Estimates for ideal, clean interfaces

Crystal	Functional	Remark	Work of separation W_sep [J m-2]
wurtz-stannite Cu₂HgSiSe₄(110) with a hexagonal Co(101̄0) overlayer	ML-estimated r2SCAN+rVV10	this method failed a lab check: work of separation	1.58
I4/mcm CoSn2(100) on Pna21 ZnCl2(100)	ML-estimated r2SCAN+rVV10	this method failed a lab check: work of separation	0.52
Pm-3m RuAl(100) on Ia-3 Mg3P2(100)	ML-estimated r2SCAN+rVV10	this method failed a lab check: work of separation	3.52
cubic SnF₃(100) with a cubic ScAuSn(100) overlayer	ML-estimated r2SCAN+rVV10	-	0.98
cubic TmMg(110) with a cubic TiIr₃(100) overlayer	ML-estimated r2SCAN+rVV10	-	4.48
orthorhombic Nb₂B₃(010) with an α-Pt₂Si(101) overlayer	ML-estimated r2SCAN+rVV10	-	4.02
orthorhombic BaBr₂(101) with a cubic GaP(110) overlayer	ML-estimated r2SCAN+rVV10	-	0.47
perovskite PrScO₃(001) with a cubic YPt₃(110) overlayer	ML-estimated r2SCAN+rVV10	this method failed a lab check: work of separation	2.34